These calculated values have been blurred a little, so none is exact

Q: What does approximate hybrid DFT (HSE06) give for the gallium-magnesium pair (GaAl–MgAl) in alpha-alumina?
A: The ε(+2/+1) − Ev is 0 eV.

Task: estimate the approximate hybrid DFT (HSE06) result for the silicon-tantalum pair (SiHf–TaHf) in polar orthorhombic hafnium oxide [Pca21, #29].
Answer: ε(-1/-2) − Ev 5.63 eV